Compound & Symmetry & System & Method & Result \\
\hline
UY3Na3S8 & R-3m & T = 300 K & ML-r2SCAN meta-GGA & isotope-pure lattice thermal conductivity (LTC) 2.53 W/(m K) \\
V2TiZr6HfY2O24 & P-1 & - & ML-r2SCAN meta-GGA & r2SCAN-BTE orientationally averaged lattice thermal conductivity at room temperature in the isotopically pure limit 2.09 W/(m K) \\
NbLaO4 & P2/c & T = 300 K & ML-r2SCAN meta-GGA & isotope-pure lattice thermal conductivity (LTC) 5.5 W/(m K) \\
Ti2O3(NO3)2 & Pmmm & at 300 K & ML-r2SCAN+U & isotope-pure lattice thermal conductivity (LTC) 1.81 W/(m K) \\
Sc2Zn2O5 & R3m & - & ML-r2SCAN meta-GGA & r2SCAN-BTE orientationally averaged lattice thermal conductivity at room temperature in the isotopically pure limit 11.0 W/(m K) \\
Gd2SiO4Se & Pbcm & at 300 K & ML-r2SCAN meta-GGA & isotope-pure lattice thermal conductivity (LTC) 2.57 W/(m K) \\
Al2MgS4 & P-3m1 & - & ML-r2SCAN+rVV10 & r2SCAN-BTE orientationally averaged lattice thermal conductivity at room temperature in the isotopically pure limit 18.1 W/(m K) \\
AlVFe4Ru2Se8 & Cm & at 300 K & ML-r2SCAN meta-GGA & isotope-pure lattice thermal conductivity (LTC) 4.5 W/(m K) \\
CdTlLiSe3 & Cm & T = 300 K & ML-r2SCAN+rVV10 & isotope-pure lattice thermal conductivity (LTC) 2.66 W/(m K) \\
W3BeLu2Sr6O19 & Pmma & T = 300 K & ML-r2SCAN meta-GGA & isotope-pure lattice thermal conductivity (LTC) 2.08 W/(m K) \\
HfSrGeO5 & C2/c & temperature: 300 & ML-r2SCAN meta-GGA & r2SCAN-BTE orientationally averaged lattice thermal conductivity at room temperature in the isotopically pure limit 2.64 W/(m K) \\
ScFeCa2O5 & Ima2 & T = 300 K & ML-r2SCAN+U & isotope-pure lattice thermal conductivity (LTC) 2.81 W/(m K) \\